Compound	Symmetry	System	Method	Result
Ba2 F18 Sn3 Zr1	R-3	-	ML-r²SCAN+U	phonon free energy at 100 K 41.3 meV atom⁻¹
B2 Ca1 Co3 Fe5 Pd1	P4mm	-	ML-r²SCAN	luminous transmittance T_lum for a 10 nm thin film 23.0 %
Ag6 Nb24 Sb1 Se49	C2/m	-	ML-r²SCAN+D4	density of states at the Fermi energy 0.396 per eV per atom
(100) Cd3 Mg2 Te5 surface	I-4m2	from the bulk band edges	ML-r²SCAN+rVV10	electron affinity χ 3.94 eV
Cs1 Lu1 O8 Se2	P-3	-	ML-r²SCAN+U shifted to the HSE06 gap	direct absorption coefficient at 589 nm 0.0 per μm
Sc3Au12Sn	P4/mmm	-	ML-r²SCAN	luminous transmittance T_lum for a 10 nm thin film 29.3 %
Cr4 Cu1 Ga1 Te8	F-43m	-	ML-r²SCAN+rVV10	wavelength of the reflectance dip 512 nm
Co1 Fe1 O4 Zn1	Imma	-	ML-r²SCAN+U shifted to the HSE06 gap	RI at 589 nm 2.33
La3 Pt1 Si3	C2/m	-	ML-r²SCAN	Pugh's ratio B/G 1.95
Hf3 O25 P6 Si2	P2	at 300 K	ML-r²SCAN	lattice thermal conductivity (kL) 1.21 W/m-K
Cu2 Se4 Si1 Sr1	I222	-	ML-r²SCAN+rVV10 and r²SCAN	maximum e33 over all directions 0.23 C/m2
K4Rb3VSn2Cl14	P-3m1	-	ML-r²SCAN+U+rVV10 shifted to the HSE06 gap	RI at 589 nm (along c) 1.84